Estimates, from a fitted model

Columns: ML-estimated Young modulus [GPa]; ML-estimated bulk modulus [GPa]; ML-estimated Debye temperature θ_D [K]; ML-estimated shear modulus [gigapascals]
Ti0.23Mo0.77C = 486 329 757 200
AgGe (P63/mmc, #194) = 73 79 226 26
Ba0.42Ni4Sn2.07Sb9.93 = 106 79 254 42
Ca2.76Sc0.24Sn = 49.9 34.3 266 21
MoZrHfC3 = 430 255 616 180
MnB2W1.25Cr0.75 = 453 290 581 190
Nb0.89Co2.11 = 268 220 442 90
MoMn2B4 = 400 242 774 170
Tb2Ni12As7 = 158 150 342 60
Zr0.88Hf0.12 = 103 94 260 39
Mo0.1W0.9C (Fm-3m, #225) = 642 395 654 290
PdPNi = 101 174 267 37
Ru2GeO4 = 169 199 429 64
RuMn2TaO8 = 219 198 520 90
BaNiSn (Pnma) = 52 43.7 193 20
Ru4Si5 = 289 214 511 110
Pt0.95Rh0.05 (Fm-3m, #225) = 166 284 235 63
Ti0.108Y0.432Ta0.22Pt0.24C = 252 203 445 100
Nb0.95Yb0.05 (Im-3m, #229) = 88 166 258 35
Mo0.9W0.1C1.007 = 574 360 763 250
HgC6Ru9I5 = 66 52 207 26
MoGaAl = 249 161 479 100
B4Co = 393 242 879 160
Ba0.42Ni4Sb10.5Sn1.5 = 110 81 254 43